Estimates, from a fitted model

Columns: ML-estimated thermal conductivity k [W/(cm K)]; ML-estimated modulus of rigidity [GPa]; ML-estimated volume per atom [Å³]; ML-estimated fusion temperature [K]; ML-estimated Debye θ [kelvin]
TiNiBi: 0.079 50 18.45 1400 273
Ag21B6Sb2: 0.187 29.0 15.77 1000 199
MnAsS3: 0.0280 19.5 21.2 930 251
Sm0.08Ce0.92OSbTe2: 0.0070 21.5 26.5 1300 180
Mg2Ge0.14Si0.86: 0.0439 47.6 21.4 1300 560
BaCuGe4O10: 0.0276 31.9 14.09 1500 356
Cu8GeO6: 0.0197 20.7 12.47 1300 253
BiCu3Se4: 0.0434 17.8 22.9 930 198
Yb2Tm2Si6Er2O21 (No. 12): 0.0418 68 12.63 2200 482
Al3GaP4: 0.272 49.7 20.4 2000 498
NaY(CrO4)2: 0.0389 30.9 13.35 1300 398
MgH4SO6: 0.0186 23.7 9.36 680 484
Sr2Ni0.97Mg0.03WO6 (No. 87): 0.0302 66 12.19 2200 415
BaAl(IO3)5: 0.0106 20.0 15.56 840 242
scandium bromide (ScBr3): 0.0170 10.0 30.5 1000 165
LiY0.49Lu0.51F4: 0.0417 36.5 11.79 1100 388